Output of a DFT surrogate for materials that may not exist:

Calculations on CoO8S2Sb2 in Cm with ML-r2SCAN+U (remark: without LO-TO splitting) yield a highest phonon wavenumber at q = 0 (without LO–TO splitting) of 1087 1/cm.